Q: What does ML-r²SCAN+U give for Sn(PO<sub>4</sub>)F (C2/c, No. 15) (calculated at 300 K)?
A: The phononic part of the thermal conductivity is 4.9 W m-1 K-1.

Q: What does ML-r²SCAN give for Si<sub>3</sub>B<sub>2</sub>N<sub>6</sub> (I-43m, No. 217) (calculated at 300 K)?
A: The phononic part of the thermal conductivity is 65 W m-1 K-1.

Q: What does ML-r²SCAN+U give for LuAl<sub>3</sub>O<sub>6</sub> (P4/nmm, No. 129) (calculated at 300 K)?
A: The phononic part of the thermal conductivity is 6.4 W m-1 K-1.

Task: estimate the ML-r²SCAN result for Sr<sub>2</sub>Ag(PO<sub>4</sub>)<sub>2</sub> (C2/m, No. 12) (calculated at 300 K).
Answer: phononic part of the thermal conductivity 2.40 W m-1 K-1

Task: estimate the ML-r²SCAN result for Sr<sub>9</sub>Nb<sub>4</sub>In<sub>3</sub>Sn<sub>2</sub>P<sub>3</sub>O<sub>21</sub> (Pmn2<sub>1</sub>, No. 31) (calculated at 300 K).
Answer: phononic part of the thermal conductivity 1.95 W m-1 K-1

Task: estimate the ML-r²SCAN result for BaCdV2Se7 (P-1) (at 300 K).
Answer: phononic part of the thermal conductivity 0.51 W m-1 K-1

Task: estimate the ML-r²SCAN+U result for Zn3P4O6F6 (R3) (at 300 K).
Answer: phononic part of the thermal conductivity 0.99 W m-1 K-1

Q: What does ML-r²SCAN give for La<sub>2</sub>GeO<sub>4</sub>S (P6<sub>1</sub>, No. 169) (calculated at 300 K)?
A: The phononic part of the thermal conductivity is 2.16 W m-1 K-1.

Task: estimate the ML-r²SCAN result for RhP<sub>3</sub>O<sub>9</sub> (P-1, No. 2) (calculated at 300 K).
Answer: phononic part of the thermal conductivity 6.3 W m-1 K-1

Task: estimate the ML-r²SCAN result for PbB<sub>4</sub>S<sub>7</sub> (Pmn2<sub>1</sub>, No. 31) (calculated at 300 K).
Answer: phononic part of the thermal conductivity 4.1 W m-1 K-1

Task: estimate the ML-r²SCAN+rVV10 result for HgZrSe<sub>3</sub> (P2<sub>1</sub>/m, No. 11) (calculated at 300 K).
Answer: phononic part of the thermal conductivity 0.92 W m-1 K-1

Task: estimate the ML-r²SCAN result for Bi(IO<sub>3</sub>)<sub>3</sub> (P6<sub>3</sub>, No. 173) (calculated at 300 K).
Answer: phononic part of the thermal conductivity 0.88 W m-1 K-1

Q: What does ML-r²SCAN+rVV10 give for InSnTe3 (P-31m) (at 300 K)?
A: The phononic part of the thermal conductivity is 1.33 W m-1 K-1.

Q: What does ML-r²SCAN give for Na<sub>2</sub>PdO<sub>2</sub> (P2<sub>1</sub>3, No. 198) (calculated at 300 K)?
A: The phononic part of the thermal conductivity is 5.3 W m-1 K-1.

Q: What does ML-r²SCAN+rVV10 give for Sr<sub>3</sub>ScP<sub>3</sub> (P2<sub>1</sub>3, No. 198) (calculated at 300 K)?
A: The phononic part of the thermal conductivity is 1.82 W m-1 K-1.

Task: estimate the ML-r²SCAN+U result for Cr<sub>4</sub>InBi<sub>7</sub>P<sub>4</sub>O<sub>24</sub> (P1, No. 1) (calculated at 300 K).
Answer: phononic part of the thermal conductivity 1.25 W m-1 K-1